Neural-network predictions for possibly hypothetical materials (not first-principles results):

Compound, Space group, Case, Theory, Remark, Result
TiCu2Al/InAlAs2(001) interface, -, -, ML-r²SCAN, -, areal energy density of the interface 0.85 J m⁻²
SiP2O7, P63/m, Pd-on-Si substitution, ML-HSE06, further charges may be stable, ε(0/−1) − E_v 2.47 eV
"interface of AlxGa1−xAs (x = 0.5) with Hg0.1875Zn0.5Mg0.3125S, pseudomorphic on GaAs(001)", -, -, ML-HSE06 + spin-orbit coupling, this method failed a lab check, valence-band offset (Al0.5Ga0.5As minus Hg0.1875Zn0.5Mg0.3125S) 1.30 eV
Cd0.25Mg0.75S/In0.5Ga0.5As0.125P0.875 on GaAs0.625Sb0.375(110), -, -, ML-HSE06 + spin-orbit coupling, this method failed a lab check, conduction-band offset (In0.5Ga0.5As0.125P0.875 minus Cd0.25Mg0.75S) -0.37 eV